{"compound": "Fm-3m NaI(100)/Im-3 IrP3(100) heterojunction", "method": "ML-r2SCAN+rVV10 with HSE06 band edges", "valence band offset ΔEv (positive if lower in IrP3) [eV]": -1.8}
{"compound": "R-3m SrZrN2(10-14) on P43212 ZnP2(001)", "method": "ML-r2SCAN+rVV10 with HSE06 band edges", "valence band offset ΔEv (positive if lower in ZnP2) [eV]": 0.0}
{"compound": "Cmcm La3TaO7(100) on R-3m LaSb5O12(10-14)", "method": "ML-r2SCAN+rVV10 with HSE06 band edges", "valence band offset ΔEv (positive if lower in LaSb5O12) [eV]": 0.9}
{"compound": "R-3m YOF(0001)/Pbcm TlF(100) heterojunction", "method": "ML-r2SCAN+rVV10 with HSE06 band edges", "valence band offset ΔEv (positive if lower in TlF) [eV]": -1.2}
{"compound": "F-43m ZnSe(110)/P4_2/mnm MgF2(110) heterojunction", "method": "ML-r2SCAN+rVV10 with HSE06 band edges", "valence band offset ΔEv (positive if lower in MgF2) [eV]": 5.5}
{"compound": "Pm-3m ScF3(110)/F-43m LiAlGe(100) heterojunction", "method": "ML-r2SCAN+rVV10 with HSE06 band edges", "valence band offset ΔEv (positive if lower in LiAlGe) [eV]": -7.1}
{"compound": "I4/mmm Na3PaF8(110) on R-3m Sr3V2O8(01-12)", "method": "ML-r2SCAN+rVV10 with HSE06 band edges", "valence band offset ΔEv (positive if lower in Sr3V2O8) [eV]": -2.5}
{"compound": "I-42d SiO2(101)/R-3m RbSmO2(0001) heterojunction", "method": "ML-r2SCAN+rVV10 with HSE06 band edges", "remark": "4f levels left out", "valence band offset ΔEv (positive if lower in RbSmO2) [eV]": -5.4}
{"compound": "I4/mmm SrO2(001)/Pbam PbZrO3(001) heterojunction", "method": "ML-r2SCAN+rVV10 with HSE06 band edges", "valence band offset ΔEv (positive if lower in PbZrO3) [eV]": -0.5}
{"compound": "R-3c AlF3(01-12)/R-3m KLuS2(0001) heterojunction, coincidence cell 2", "method": "ML-r2SCAN+rVV10 with HSE06 band edges", "valence band offset ΔEv (positive if lower in KLuS2) [eV]": -7.2}
{"compound": "P42/ncm AuBr(001) on F-43m LiAlGe(100)", "method": "ML-r2SCAN+rVV10 with HSE06 band edges", "valence band offset ΔEv (positive if lower in LiAlGe) [eV]": -1.4}
{"compound": "R-3m Bi4Te3(10-14)/P3_221 SiO2(01-11) heterojunction", "method": "ML-r2SCAN+rVV10 with HSE06 band edges", "valence band offset ΔEv (positive if lower in SiO2) [eV]": 4.5}
{"compound": "Pm-3m K3AuO(110)/Fm-3m BaSe(100) heterojunction", "method": "ML-r2SCAN+rVV10 with HSE06 band edges", "valence band offset ΔEv (positive if lower in BaSe) [eV]": 0.4}
{"compound": "Fm-3m PbTe(110) on Pca21 ZrO2(100)", "method": "ML-r2SCAN+rVV10 with HSE06 band edges", "valence band offset ΔEv (positive if lower in ZrO2) [eV]": 3.4}
{"compound": "Cmcm Ta3N5(001)/Ibam SiSe2(010) heterojunction", "method": "ML-r2SCAN+rVV10 with HSE06 band edges", "valence band offset ΔEv (positive if lower in SiSe2) [eV]": 1.6}
{"compound": "R-3 CrGeTe3(0001)/R-3m Ba3V2O8(01-12) heterojunction", "method": "ML-r2SCAN+rVV10 with HSE06 band edges", "valence band offset ΔEv (positive if lower in Ba3V2O8) [eV]": 1.9}